Estimates, from a fitted model

# ML-estimated formation enthalpy [eV/atom]; ML-estimated linear thermal expansion coefficient [10⁻⁶/K]; ML-estimated indentation hardness [GPa]; ML-estimated mean atomic volume [Å³]
cubic Be13Nd [No. 226], -0.15 8 13.2 9.89
hexagonal NiPb [No. 191], -0.04 15 2.93 18.45
IO2Rb, -1.08 35 1.34 22.4
LaPt4, -0.71 9 4.21 18.52
Bi14Co3, 0.06 18 1.19 27.9
LiO4Tc, -1.70 40 2.35 13.33
Ba3Ca6Pt3W2O21, -2.50 12 6.7 13.63
Al13Pt4, -0.66 13 7.2 15.70